# ML estimates for materials that may not exist

ML-r2SCAN meta-GGA predicts that Sc3Ru2PdPt3 (space group I4/mmm) has a reflectance (550 nm) of 53.9 %.
ML-r2SCAN meta-GGA predicts that hexagonal PdHf6S2 (space group P-62m) has a reflectance (550 nm) of 57.1 %.
ML-r2SCAN meta-GGA gives orthorhombic GaPd3La4 (space group Pmm2) a reflectance (550 nm) of 49.8 %.
ML-r2SCAN meta-GGA gives monoclinic In5Mg6Si (space group P2/m) a reflectance (550 nm) of 78.7 %.
ML-r2SCAN meta-GGA gives ZrGaAl6 (space group Cmmm) a reflectance (550 nm) of 68.6 %.
ML-r2SCAN meta-GGA predicts that Sr2NiPt (space group Amm2) has a reflectance (550 nm) of 43.7 %.
ML-r2SCAN meta-GGA predicts that trigonal Ni6La2Ca (space group P-3m1) has a reflectance (550 nm) of 54.2 %.
ML-r2SCAN meta-GGA gives tetragonal Al3HfCu4Ca2 (space group P-4m2) a reflectance (550 nm) of 60.7 %.
ML-r2SCAN meta-GGA gives hexagonal NiMn3La2 (space group P-62m) a reflectance (550 nm) of 56.9 %.
ML-r2SCAN+rVV10 predicts that Zr3In2Fe3Si9P (space group Fddd) has a reflectance (550 nm) of 51.0 %.
ML-r2SCAN meta-GGA gives tetragonal InIr5Ca2B2 (space group P4/mbm) a reflectance (550 nm) of 45.8 %.
ML-r2SCAN meta-GGA predicts that monoclinic Au5As2Ge2 (space group C2/m) has a reflectance (550 nm) of 56.0 %.
ML-r2SCAN meta-GGA gives cubic Pt3Ru3Ni2 (space group Pm-3m) a reflectance (550 nm) of 76.9 %.
ML-r2SCAN meta-GGA gives orthorhombic NbSeS (space group Pnnm) a reflectance (550 nm) of 32.8 %.
ML-r2SCAN meta-GGA gives orthorhombic Y6Rh5 (space group Immm) a reflectance (550 nm) of 45.3 %.
ML-r2SCAN meta-GGA predicts that Lu3Pt2In3 (space group P-62m) has a reflectance (550 nm) of 58.7 %.